Predictions of a model fitted to DFT for real and hypothetical materials.

Task: estimate the ML-HSE06 + SOC result for the InAs0.3125P0.6875/In0.5625Ga0.4375As heterojunction grown on AlAs0.5Sb0.5(001) (remark: this method failed a lab check).
Answer: hole barrier from the first layer into the second -0.3 eV

Q: What does ML-r2SCAN+rVV10 with HSE06 band edges give for the interface between CuZn(110) and LaAlO3(10−10)?
A: The electron barrier is 1.9 eV.